A fitted model's guesses (not first-principles results)

formula	functional	remark	W_sep [J/m²]
cubic NiSi₂(111)/tetragonal MoSi₂(101)	ML-r2SCAN+rVV10	this method failed a lab check	2.49
cubic HoAs(100)/cubic YAg(110)	ML-r2SCAN+rVV10	this method failed a lab check	1.60